ML-r²SCAN predicts that Ge2TcSi21O48 in P1, #1 has an energy of formation of -2.81 eV per atom.
ML-r²SCAN predicts that Ca2OsO4 in Pbam, #55 has an electronic permittivity of 5.16.
ML-r2SCAN with hybrid band edges gives amorphous Al0.9Nb0.1O1.6 on Ge (remark: a learned potential made the glass; this method failed a lab check) an electron barrier of 2.42 eV.
ML-r²SCAN predicts that Ni2AuZn4 in I4/mmm has a predicted band gap of 0.00 eV.
an ML model of a learned potential gives a-Si0.65Sr0.18Mg0.17O1.139N0.34 a density of 3.03 g/cm³.
ML-r²SCAN predicts that Li7ScBiSbO9 in Pmm2, #25 has a mean linear thermal expansion at 300 K of 13.8 ppm/K.
ML-r²SCAN predicts that a (0001)-oriented surface of Ca2YN2 in R-3m, #166 has a surface energy of 0.56 J/m².
ML-r²SCAN predicts that NdPd6Au5 in Immm, #71 (remark: 4f levels left out) has a predicted band gap of 0.00 eV.
ML-HSE06 gives P replacing Si in Li2CdSi in P-43m, #215 (remark: further charges may be stable) a transition level above valence band (+1/0) of 0.35 eV.
an ML model of a learned potential predicts that amorphous Ga43Te57 has a density of 5.05 g/cm³.
ML-r2SCAN and r2SCAN+rVV10 gives Ga8Ge2Sb2TeAs2S in I-4, #82 an electronic permittivity of 13.2.
ML-r2SCAN+rVV10 gives Cs3Ce3MgS8 in R-3m, #166 a predicted band gap of 0.00 eV.
ML-r2SCAN, averaged at 300 K, over all directions predicts that In4GeS4 in Pa-3 has a mean hole mass of 1.46 mₑ.
ML-r²SCAN predicts that a dilute P solute in Cu in Fm-3m has a heat of solution from its element of 0.19 eV.
ML-r²SCAN gives CsBO2 in P1 a mean lattice thermal conductivity with one isotope of each element at 300 K by the Boltzmann equation in r2SCAN of 0.68 W/(m K).
ML-r²SCAN gives Tm4NTeS2 in P2/m (remark: 4f levels left out) a predicted band gap of 0.00 eV.
ML-r²SCAN gives the ScCu–AlP(001) interface an interface energy of -0.53 J/m².
ML-r2SCAN with HSE06 band edges gives Zr5Si3 on GaN(10-10) (remark: this method failed a lab check) an electron barrier of 0.80 eV.
ML-r2SCAN+U predicts that zinc orthotitanate in P4_322, #95 has a predicted band gap of 2.91 eV.
ML-HSE06 + SOC predicts that the junction between AlGaP (6.25% Al) and ZnCdSe (56.25% Zn) grown on InP(110) (remark: this method failed a lab check) has a hole barrier from the first layer into the second of 0.69 eV.
ML-r²SCAN gives a neutral Sr vacancy in Sr2Mg2Ga in C2/c (Sr-rich) a defect formation energy of 1.57 eV.
ML-r²SCAN gives a (0 0 1)-oriented surface of Ta14NbSn in Cmmm, #65 an adsorption energy of NH3 by r2SCAN of -1.21 eV.
ML-r²SCAN gives AuScGeS3 in Cmcm, #63 a bulk modulus of 57 GPa.
ML-r2SCAN+rVV10 with HSE06 band edges predicts that Cu(111) on Al2SiO5(101) (andalusite structure) has an electron barrier of 2.87 eV.